At room temperature the ML-estimated linear thermal expansion coefficient of Sr2NiN2 is approximately 24.0 ppm/K.
Summary
RbSrBr3
ML-estimated linear coefficient of thermal expansion: 35.3 ×10⁻⁶ K⁻¹